Output of a DFT surrogate for materials that may not exist (not simulated directly).

[ML-r2SCAN meta-GGA] tetragonal GaIn₂Cs₆B₃S₁₂ (#121): predicted band gap = 2.98 eV